## Cs3Cd2Br3Cl4 in Immm, interstitial Cl, in the growth that favours it most
ML-r2SCAN+rVV10 with HSE06 band edges results
remark: further charges may be stable
E_form (E_F at midgap): 1.23 eV

## Li3PO4 in Pmn21, Cl on O's site, in the growth that favours it most
ML-r2SCAN with HSE06 band edges results
remark: further charges may be stable
E_form (E_F at midgap): 2.33 eV

## Li3PrOTeSe in P4/nmm, F on O's site
an ML model of the study of a defect (r2SCAN+rVV10, against HSE06's band edges, with one trapped carrier's self-interaction removed) results
remark: further charges may be stable
defect formation enthalpy at mid-gap E_F under the growth conditions most favourable to the defect: -0.56 eV

## Bi₆Ti₃TeO₁₈ in P1, nitrogen at the oxygen position (N_O), Δμ at the growth limit of lowest defect ΔH_f
ML-r2SCAN with HSE06 band edges results
remark: further charges may be stable
E_form (E_F at midgap): 3.96 eV

## Hf3ZrO8 in P1, interstitial Cl, in the growth that favours it most
ML-r2SCAN with HSE06 band edges results
remark: further charges may be stable
E_form (E_F at midgap): 5.27 eV

## CsPSe₂ in Pbca, nitrogen at the selenium position (N_Se), Δμ at the growth limit of lowest defect ΔH_f
ML-r2SCAN+rVV10 with HSE06 band edges results
remark: further charges may be stable
E_form (E_F at midgap): 2.19 eV

## K2GdP2S7 in C2, As on S's site, in the growth that favours it most
ML-r2SCAN+rVV10 with HSE06 band edges results
remark: further charges may be stable
E_form (E_F at midgap): 1.54 eV

## CaMgTi₂O₆ in R3, hydrogen in an interstitial position (Hᵢ)
an ML model of the study of a defect (r2SCAN, against HSE06's band edges) results
remark: further charges may be stable
defect formation enthalpy at mid-gap E_F under the growth conditions most favourable to the defect: 0.33 eV

## InGa₃P₄ in P4̄3m, carbon at the phosphorus position (C_P), Δμ at the growth limit of lowest defect ΔH_f
ML-r2SCAN with HSE06 band edges results
remark: further charges may be stable
E_form (E_F at midgap): 1.60 eV

## BaYF5 in C2/c, Y vacancy, in the growth that favours it most
ML-r2SCAN with HSE06 band edges results
remark: further charges may be stable
E_form (E_F at midgap): -0.94 eV

## Bi₂GeO₅ in Cmc2₁, aluminum at the germanium position (Al_Ge), Δμ at the growth limit of lowest defect ΔH_f
ML-r2SCAN with HSE06 band edges results
remark: further charges may be stable
E_form (E_F at midgap): 0.00 eV

## Ca₃SiO in Imma, fluorine at the oxygen position (F_O), Δμ at the growth limit of lowest defect ΔH_f
ML-r2SCAN with HSE06 band edges results
remark: further charges may be stable
E_form (E_F at midgap): 0.57 eV

## Bi₂Te₃ (dibismuth tritelluride) in Pnma, tellurium on the bismuth site (Te_Bi), Δμ at the growth limit of lowest defect ΔH_f
ML-r2SCAN+rVV10 with HSE06 band edges results
remark: further charges may be stable
E_form (E_F at midgap): 0.52 eV

## Cu2ZnGeSe4 in I-42m, P on Se's site, in the growth that favours it most
ML-r2SCAN with HSE06 band edges results
remark: further charges may be stable
E_form (E_F at midgap): 0.94 eV

## Ba₂MgWO₆ (barium magnesium tungstate) in Fm3̄m, hydrogen in an interstitial position (Hᵢ), Δμ at the growth limit of lowest defect ΔH_f
ML-r2SCAN with HSE06 band edges results
remark: further charges may be stable
E_form (E_F at midgap): 0.68 eV

## Sb₈Te₃S₉ in P1̄, sulfur vacancy (V_S), Δμ at the growth limit of lowest defect ΔH_f
ML-r2SCAN+rVV10 with HSE06 band edges results
remark: further charges may be stable
E_form (E_F at midgap): 0.71 eV